# Approximate values from a learned model for possibly hypothetical materials (not first-principles results)

Crystal & Space group & Functional & Remark & Result \\
\hline
La2Ga & P63/mmc & ML-r2SCAN & - & universal anisotropy index 0.55 \\
amorphous Zn13Se74S13 & - & ML-r2SCAN+rVV10 & a learned potential made the glass & mean coordination 2.4 \\